Neural-network predictions for known or invented materials (not calculations).

ML-r²SCAN predicts that K4Zn2SiGe (C2/m) has a conduction-band effective mass of 0.71 mₑ.
ML-r²SCAN+U predicts that Cr₅Sc₂Y₃La₅O₃₀ (P4₂nm) (remark: without LO-TO splitting) has a highest optical phonon frequency at Γ of 924 cm^-1.
ML-r²SCAN gives HfSn deposited on 3C-SiC(100) an energy per unit interface area of 1.58 J m-2.
ML-r²SCAN+rVV10 gives bilayer As2SO6 (remark: this method failed a lab check) an ideal work of separation of 0.315 J m-2.
an ML model of a dielectric-dependent hybrid + SOC predicts that the PbHfO₃/KTa₀.₅Nb₀.₅O₃ heterojunction, pseudomorphic on KSbO₃(001) (remark: this method failed a lab check) has a band offset VBM(PbHfO₃) − VBM(KTa₀.₅Nb₀.₅O₃) of 0.91 eV.
ML-r²SCAN+rVV10 with HSE06 band edges predicts that a film of monoclinic Nb₂Se(001) on wolframite InNbO₄(11-1), coincidence cell 2 (remark: this method failed a lab check) has an n-type Schottky barrier of 0.84 eV.
an ML model of the study of a defect (r²SCAN, against HSE06's band edges) gives interstitial Mg in AgInSe2 (I-42d) (remark: further charges may be stable) a mid-gap defect formation energy in the most favourable chemical-potential limit of 1.37 eV.
ML-r²SCAN+rVV10 gives B–Mg–Si–O–N glass (29.6 at.% B, 12.5 at.% Mg, 4.2 at.% Si, 31.2 at.% O and 22.6 at.% N) (remark: a learned potential made the glass) a formation energy relative to the pure elements of -1.93 eV per atom.